Crystal	Symmetry	Case	Method	EA [eV]
LiGaO2	R-3m, No. 166	(11-23) surface plane, from the bulk band edges	ML-DFT-HSE06	1.2